Surrogate-model predictions

compound	symmetry	case	functional	result
monoclinic HfO2	P21/c	Al-on-Hf substitution and an interstitial N atom side by side	ML-predicted HSE06	energy released by the reaction Al_Hf(-1) + N_i(+1) → Al_Hf–N_i(0) 1.38 eV
α-quartz SiO2	-	B on Si's site next to interstitial Cu	estimated HSE06	Fermi-level-dependent binding energy at mid-gap 1.67 eV
InGaZnO4	P2/m	vacancy on the In sublattice next to Lu on the Zn sublattice, an ordered alloy	ML-estimated HSE06	binding energy of the neutral pair 2.09 eV
β-Ga2O3	C2/m	Mn at an interstitial site adjacent to an interstitial Ga atom	ML-HSE06	pair binding energy at total charge +4 -0.68 eV
rutile (TiO2)	-	As on O's site next to Mg on Ti's site	surrogate HSE06	stabilization energy of the pair in As_O(+5) + Mg_Ti(-2) → As_O–Mg_Ti(+3) 1.09 eV
wurtzite AlN	P63mc	Ca on Al's site next to Te on N's site	estimated HSE06	binding energy associated with Ca_Al(+1) + Te_N(+2) → Ca_Al–Te_N(+3) 2.06 eV
molybdenite (MoS2)	P63/mmc	In_Mo-Y_Mo pair	ML-estimated HSE06	binding energy (positive if they attract) (between neutral defects) 0.16 eV
4H-SiC	-	Ta on C's site next to a vacancy of C	surrogate HSE06	fixed-charge binding energy for Ta_C(+1) + v_C(-1) → Ta_C–v_C(0) 2.97 eV
Hf0.5Zr0.5O2 in hafnia's polar orthorhombic form, with Hf and Zr in alternate (001) planes	-	In_Hf-O_i pair	estimated HSE06	energy lowering upon pairing, In_Hf(-1) + O_i(+2) → In_Hf–O_i(+1) 0.74 eV
silicon	-	Cr_i-Cr_i complex	ML-predicted HSE06	equilibrium binding energy at mid-gap 0.26 eV
wurtzite GaN	-	one Y atom in place of a host Ga atom with one Te atom in place of a host N atom as its nearest neighbour	ML-estimated HSE06	binding energy of the +2 complex 0.17 eV
SiGe, ordered as zinc blende (the real alloy is random)	-	complex of manganese on the silicon site and tin on the silicon site	ML-predicted HSE06	neutral complex dissociation energy 0.07 eV